Rough figures, taken from calculations and perturbed at random

approximate HSE06 predicts that Al on Y's site next to Ge on Y's site in cubic Y2O3 has a binding energy of the pair in charge state +2 of 0.55 eV.
approximate HSE06 predicts that Zn at a site normally held by Cu directly beside a single Zn atom replacing Cu in cuprite Cu2O has a binding energy (positive if they attract) (between neutral defects) of 0.9 eV.